# A fitted model's guesses for known or invented materials (not first-principles results)

Within ML-r2SCAN, orthorhombic cesium tetrathiomolybdate [Pnma] is found to have a compression modulus of 14.5 GPa.

Within ML-r2SCAN, Hf4Ni3Pt [P63cm] is found to have a Drude plasma energy ħΩ_p of 2.55 eV.